These calculated values have been blurred a little, so none is exact

compound	space group	system	method	remark	result
zincblende boron nitride	-	interstitial Zn diffusion, +2 charge state	approximate HSE06	-	E_mig for 3D diffusion 1.74 eV
wurtzite aluminium nitride	-	interstitial Zn diffusion, +2 charge state	approximate r2SCAN	-	energy barrier for migration within the (0 0 1) plane 0.75 eV
theta-Al2O3	C2/m	Hf on Al's site	approximate HSE06	-	ε(+/0) − E_v 5 eV
β-trisilicon tetranitride	P63/m	Al–C defect pair (Al_Si–C_N)	approximate HSE06	-	binding energy E_b (Al_Si^- + C_N^+ ⇌ (Al_Si-C_N)^0, isolated defects minus complex) 0.44 eV
o-hafnium dioxide	Pca21	Al–Ti defect pair (Al_Hf–Ti_Hf)	approximate HSE06	the host may rearrange around Al_Hf–Ti_Hf(+1)	binding energy E_b (Al_Hf^0 + Ti_Hf^+ ⇌ (Al_Hf-Ti_Hf)^+, isolated defects minus complex) -0.04 eV
diamond-cubic germanium	-	interstitial Cu diffusion, +1 charge state	approximate r2SCAN	The lowest form's or the saddle's largest moves, in the smaller cell and then in HSE06, add up to over 0.8 Å, so HSE06's value is less sure	E_mig for 3D diffusion 0.2 eV
baddeleyite (zirconium oxide)	-	Hf–Sc defect pair (Hf_Zr–Sc_Zr)	approximate HSE06	-	binding energy E_b (neutral pair from neutral constituents, isolated defects minus complex) 0.06 eV
diamond cubic Si	Fd-3m	Zn on Si's site next to interstitial Si	approximate HSE06	Zn_Si–Si_i(+1) has rearranged away from the named sites	binding energy E_b (E_F at midgap, isolated defects minus complex) 3.45 eV
zincblende SiGe	F-43m	Sb–Sn defect pair (Sb_Si–Sn_Ge), an ordered alloy	approximate HSE06	Sn_Ge(0) can rearrange into a lower defect	binding energy E_b (Sb_Si^+ + Sn_Ge^0 ⇌ (Sb_Si-Sn_Ge)^+, isolated defects minus complex) 0.31 eV
rocksalt magnesium monoxide	-	Sc–Sc defect pair (Sc_Mg–Sc_Mg)	approximate HSE06	-	binding energy E_b (Sc_Mg^+ + Sc_Mg^+ ⇌ (Sc_Mg-Sc_Mg)^2+, isolated defects minus complex) -0.26 eV
hexagonal lanthanum(III) oxide	P-3m1	Ge–vacancy defect pair (Ge_La–Va_O)	approximate HSE06	-	binding energy E_b (Ge_La^- + Va_O^2+ ⇌ (Ge_La-Va_O)^+, isolated defects minus complex) 1.16 eV
diamond (carbon)	-	Ge–vacancy pair (Ge_C–Va_C)	approximate HSE06	-	ε(0/-) − E_v 1.99 eV
cubic gallium monoarsenide	-	Mg–vacancy defect pair (Mg_Ga–Va_As)	approximate HSE06	v_As can rearrange into a lower defect	binding energy E_b (E_F at the CBM, isolated defects minus complex) 0.79 eV
β-gallia	-	Fe–Ge defect pair (Fe_Ga–Ge_Ga)	approximate HSE06	-	binding energy E_b (Fe_Ga^+ + Ge_Ga^+ ⇌ (Fe_Ga-Ge_Ga)^2+, isolated defects minus complex) -0.7 eV
4H-carborundum	-	C–N defect pair (C_Si–N_i)	approximate HSE06	C_Si–N_i(0) can rearrange into a lower defect; C_Si–N_i can rearrange into a lower defect; N_i can rearrange into a lower defect	binding energy E_b (neutral pair from neutral constituents, isolated defects minus complex) 1.69 eV
HfZrO4 (hafnium zirconate)	Pc	Al–vacancy defect pair (Al_Zr–Va_O), an ordered alloy	approximate HSE06	-	binding energy E_b (Al_Zr^0 + Va_O^2+ ⇌ (Al_Zr-Va_O)^2+, isolated defects minus complex) 1.23 eV
2H-molybdenum(IV) sulfide	-	C–W defect pair (C_S–W_Mo)	approximate HSE06	-	binding energy E_b (C_S^- + W_Mo^0 ⇌ (C_S-W_Mo)^-, isolated defects minus complex) -0.04 eV
C-type yttrium(III) oxide	-	Si–O defect pair (Si_Y–O_i)	approximate HSE06	the host may rearrange around Si_Y–O_i(+3)	ε(3+/+) − E_v 0.84 eV
wurtzite GaN	P63mc	In on Ga's site next to Mn on Ga's site	approximate HSE06	-	binding energy E_b (neutral pair from neutral constituents, isolated defects minus complex) 0.04 eV
anatase titanium(IV) oxide	-	interstitial F diffusion, +1 charge state	approximate r2SCAN	At the highest saddle the closed shell isn't the lowest electronic state	energy barrier for migration within the (0 0 1) plane 2.91 eV
zincblende indium monophosphide	-	Be–Zn defect pair (Be_In–Zn_In)	approximate HSE06	the host may rearrange around Be_In–Zn_In(0)	ε(0/2-) − E_v 0.52 eV
fcc iridium	-	interstitial N diffusion	approximate r2SCAN	-	E_mig for 3D diffusion 2.36 eV
wurtzite beryllium monoxide	-	F–vacancy defect pair (F_O–Va_Be)	approximate HSE06	-	ε(2+/+) − E_v 0.03 eV
wurtzite zinc monoxide	P63mc	Ag–N defect pair (Ag_Zn–N_O)	approximate HSE06	-	ε(3+/2+) − E_v -0.08 eV
zinc-blende ZnS	F-43m	Cl on S's site next to interstitial H	approximate HSE06	-	binding energy E_b (Cl_S^+ + H_i^- ⇌ (Cl_S-H_i)^0, isolated defects minus complex) 1.29 eV
cubic zinc monoselenide	-	Cl–Cl defect pair (Cl_Se–Cl_Se)	approximate HSE06	-	binding energy E_b (E_F at midgap, isolated defects minus complex) -0.45 eV
antiferrodistortive strontium titanium oxide	-	Al–Sc defect pair (Al_Ti–Sc_Ti)	approximate HSE06	sensitive to the host's soft mode; the perfect host can distort, which the reference lacks; the host may rearrange around Al_Ti–Sc_Ti(0)	ε(0/2-) − E_v 1.14 eV
alpha-quartz silicon(IV) oxide	P3221	Mg–N defect pair (Mg_Si–N_O)	approximate HSE06	Mg_Si–N_O can rearrange into a lower defect	ε(-/2-) − E_v 4.72 eV
zincblende gallium(III) antimonide	-	interstitial S diffusion, neutral	approximate r2SCAN	The final single points moved r2SCAN's barrier by -0.23 eV, so it depends on the k-points, or on which electronic state a run finds	E_mig for 3D diffusion 0.26 eV
cubic indium sesquioxide	-	Ga–vacancy defect pair (Ga_In–Va_In)	approximate HSE06	-	binding energy E_b (E_F at midgap, isolated defects minus complex) 0.9 eV